Machine-learning estimates, not calculations

When Pm-3m ScPt(110) on F-43m Li2AgSb(110) is calculated with ML-estimated r2SCAN+rVV10 (remark: this method failed a lab check: work of separation), the work of separation W_sep is 1.78 J/m2.
When Fm-3m Ag(100) on P-3m1 La2O2Se(0001) is calculated with ML-estimated r2SCAN+rVV10 (remark: this method failed a lab check: work of separation), the work of separation W_sep is 0.73 J/m2.
When YNi₂(110) grown on ZnSnAs₂(110) is calculated with ML-estimated r2SCAN+rVV10 (remark: this method failed a lab check: work of separation), the work of separation W_sep is 2.49 J/m2.
We ran ML-estimated r2SCAN+rVV10 on Rh(111) grown on Po(100) and found that its work of separation W_sep is 2.27 J/m2.
We ran ML-estimated r2SCAN+rVV10 on SrRuO₃(010) grown on WN(101̄2) and found that its work of separation W_sep is 5.39 J/m2.
We ran ML-estimated r2SCAN+rVV10 on SrSn(010) grown on VTc(110) and found that its work of separation W_sep is 1.75 J/m2.
When I4/mcm Nb5Si3(100) on I4/mmm VNi3(001) is calculated with ML-estimated r2SCAN+rVV10, the work of separation W_sep is 4.73 J/m2.
We ran ML-estimated r2SCAN+rVV10 on K(100) grown on Ba₂Nb₅O₉(001) and found that its work of separation W_sep is 1.04 J/m2.
We ran ML-estimated r2SCAN+rVV10 on ZrB₂(101̄1) grown on Ru(0001) and found that its work of separation W_sep is 4.78 J/m2.
We ran ML-estimated r2SCAN+rVV10 on PtSn(101̄0) grown on Nb(110) and found that its work of separation W_sep is 2.89 J/m2.
We ran ML-estimated r2SCAN+rVV10 on ZnSiN₂(100) grown on BiTaO₄(110) and found that its work of separation W_sep is 1.55 J/m2.
We ran ML-estimated r2SCAN+rVV10 on Pb(111) grown on TiC(100) and found that its work of separation W_sep is 1.32 J/m2.
We ran ML-estimated r2SCAN+rVV10 on Ti₅Se₄(110) grown on YGa₂(101̄1) and found that its work of separation W_sep is 1.22 J/m2.
When CrB₄(100) grown on Zr₂InN(0001) is calculated with ML-estimated r2SCAN+rVV10, the work of separation W_sep is 5.67 J/m2.
We ran ML-estimated r2SCAN+rVV10 on Ir(111) on Mo₂N(001) (anti-anatase type) (remark: this method has passed no lab check, and failed one on pairs that react) and found that its work of separation W_sep is 4.17 J/m2.
When YMg(111) grown on ScAs(100) is calculated with ML-estimated r2SCAN+rVV10, the work of separation W_sep is 1.45 J/m2.
We ran ML-estimated r2SCAN+rVV10 on I41/amd Sn(110) on Fm-3m NaF(100) (remark: this method failed a lab check: work of separation) and found that its work of separation W_sep is 0.22 J/m2.
When P6/mmm VB2(10-12) on Pmn21 AgCd2GaS4(100) is calculated with ML-estimated r2SCAN+rVV10 (remark: this method failed a lab check: work of separation), the work of separation W_sep is 2.07 J/m2.
We ran ML-estimated r2SCAN+rVV10 on Pm-3m LaMg(110) on Fm-3m Al(100) and found that its work of separation W_sep is 2.12 J/m2.
We ran ML-estimated r2SCAN+rVV10 on Ca₃SnO(100) grown on SrSi₆N₈(100) and found that its work of separation W_sep is 2.31 J/m2.
When Pt(110) grown on Sc₂Si₂O₇(110) is calculated with ML-estimated r2SCAN+rVV10 (remark: this method failed a lab check: work of separation), the work of separation W_sep is 1.13 J/m2.
When Ni(111) grown on Ba₂ZnSb₂(110) is calculated with ML-estimated r2SCAN+rVV10 (remark: this method failed a lab check: work of separation), the work of separation W_sep is 1.25 J/m2.
When TaB(001) grown on CuAu(110) is calculated with ML-estimated r2SCAN+rVV10, the work of separation W_sep is 3.48 J/m2.
We ran ML-estimated r2SCAN+rVV10 on Pm-3m LaCd(110) on I4/mcm Cr5B3(001) and found that its work of separation W_sep is 3.02 J/m2.
When Im-3m Fe(110) on Fm-3m NaCl(100) is calculated with ML-estimated r2SCAN+rVV10 (remark: this method failed a lab check: work of separation), the work of separation W_sep is 0.31 J/m2.
When Pd(100) grown on NbO(110) is calculated with ML-estimated r2SCAN+rVV10, the work of separation W_sep is 2.88 J/m2.
When BaF₂(110) grown on BiInO₃(010) is calculated with ML-estimated r2SCAN+rVV10, the work of separation W_sep is 0.76 J/m2.
When FePt(001) grown on RhTe(101̄0) is calculated with ML-estimated r2SCAN+rVV10, the work of separation W_sep is 2.98 J/m2.
When PtGe₂(101) grown on YH₂(111) is calculated with ML-estimated r2SCAN+rVV10, the work of separation W_sep is 2.06 J/m2.
We ran ML-estimated r2SCAN+rVV10 on SrBi₂O₄(100) grown on tetragonal ZrO₂(001) and found that its work of separation W_sep is 0.51 J/m2.
When NdSb(100) grown on ZnTe(100) is calculated with ML-estimated r2SCAN+rVV10 (remark: this method failed a lab check: work of separation), the work of separation W_sep is 0.92 J/m2.
We ran ML-estimated r2SCAN+rVV10 on HfS₂(0001) grown on Cu₂HgSiS₄(010) and found that its work of separation W_sep is 0.28 J/m2.